Surrogate-model predictions

Crystal, Functional, Remark, Interfacial work of separation [J/m²]
DyH2(110)/SrBi2O4(100) interface, ML-predicted r2SCAN+rVV10, this method failed a lab check: work of separation, 0.72
film of Pt(111) on sinoite-type Si2N2O(110), ML-predicted r2SCAN+rVV10, this method failed its lab check, 1.93